Estimates for ideal, clean interfaces

surrogate r2SCAN+rVV10 gives Ag(100) (Fm-3m)/KNdTe2(10-11) (R-3m) (remark: this method failed a lab check: work of separation) a work of separation of 0.6 J/m².
surrogate r2SCAN+rVV10 gives Pm-3m YAg(110) on P21/m TaSe3(001) a work of separation of 2.1 J/m².
surrogate r2SCAN+rVV10 predicts that Rb2TeCl6(110) (Fm-3m)/GaSb(110) (F-43m) has a work of separation of 0.6 J/m².
surrogate r2SCAN+rVV10 gives NbAs2(20-1) (C2/m)/Fe3C(010) (Pnma) a work of separation of 3.4 J/m².
surrogate r2SCAN+rVV10 predicts that CrO2(110) (P42/mnm)/LaZn(110) (Pm-3m) has a work of separation of 3.5 J/m².
surrogate r2SCAN+rVV10 predicts that K(100) (Im-3m)/Tb(0001) (P63/mmc) has a work of separation of 0.5 J/m².
surrogate r2SCAN+rVV10 gives P-3m1 Ta2C(0001) on Pm-3m TiTc(100) a work of separation of 5.6 J/m².
surrogate r2SCAN+rVV10 gives Ta(110) (Im-3m)/GeTe(11-20) (R3m) (remark: this method failed a lab check: work of separation) a work of separation of 2.7 J/m².
surrogate r2SCAN+rVV10 gives Y(0001) on NiSi2(111) (fluorite structure) (remark: this method has passed no lab check, and failed one on pairs that react) a work of separation of 3 J/m².
surrogate r2SCAN+rVV10 gives P63/mmc Zn(0001) on C2/m As2Te3(001) (remark: this method failed a lab check: work of separation) a work of separation of 0.5 J/m².
surrogate r2SCAN+rVV10 predicts that ZrAl3(001) (I4/mmm)/Bi4Te3(10-11) (R-3m) (remark: this method failed a lab check: work of separation) has a work of separation of 1.5 J/m².
surrogate r2SCAN+rVV10 predicts that Cs(110) (Im-3m)/ZnTe(100) (F-43m) (remark: this method failed a lab check: work of separation) has a work of separation of 0.7 J/m².
surrogate r2SCAN+rVV10 gives Nb5Si3(100) (I4/mcm)/LuRh2(100) (Fd-3m) a work of separation of 4.4 J/m².
surrogate r2SCAN+rVV10 predicts that V3Ge(100) (Pm-3n)/TaMoN(001) (P4/nmm) has a work of separation of 2.6 J/m².
surrogate r2SCAN+rVV10 gives Pt(110) (Fm-3m)/SnWO4(010) (Pnna) (remark: this method failed a lab check: work of separation) a work of separation of 1.4 J/m².
surrogate r2SCAN+rVV10 gives TaSi2(0001) (P6422)/LaSeF(10-14) (P63/mmc) (remark: this method failed a lab check: work of separation) a work of separation of 1.3 J/m².
surrogate r2SCAN+rVV10 predicts that Na(110) (Im-3m)/CdZnTe2(100) (P-4m2) [zincblende (110)] (remark: this method failed a lab check: work of separation) has a work of separation of 0.7 J/m².
surrogate r2SCAN+rVV10 gives Ga(010) on Mo5Si3(101) (W5Si3 structure) (remark: this method has passed no lab check, and failed one on pairs that react) a work of separation of 3 J/m².
surrogate r2SCAN+rVV10 gives NiGe(001) (Pnma)/Li2S(111) (Fm-3m) (remark: this method failed a lab check: work of separation) a work of separation of 0.6 J/m².
surrogate r2SCAN+rVV10 gives PdCoO2(01-12) (R-3m)/AgScO2(0001) (R-3m) (remark: this method failed a lab check: work of separation) a work of separation of 1.2 J/m².
surrogate r2SCAN+rVV10 gives Pd2Si(10-10) (P-62m)/Rb2TeCl6(111) (Fm-3m) (remark: this method failed a lab check: work of separation) a work of separation of 0.5 J/m².
surrogate r2SCAN+rVV10 predicts that TbZn(110) (Pm-3m)/PrMg2(110) (Fd-3m) has a work of separation of 2.3 J/m².
surrogate r2SCAN+rVV10 gives Pt3Sn(111) on HfSi2(111) (C49 structure) (remark: this method has passed no lab check, and failed one on pairs that react) a work of separation of 3.2 J/m².
surrogate r2SCAN+rVV10 gives Al(001) on Sr-ended SrVO3(001) (cubic perovskite structure) (remark: this method has passed no lab check, and failed one on pairs that react) a work of separation of 0.8 J/m².